{"formula": "Cmcm DyCl3(001) on R-3m TlSbS2(10-11)", "xc": "ML-r2SCAN+rVV10", "remark": "this method failed a lab check", "work of separation [J/m^2]": 0.17}